crystal & space group & method & work function [eV] \\
\hline
Cu$_6$SbZn(11-20) surface & P-6m2 & ML-DFT (r2SCAN) & 4.5 \\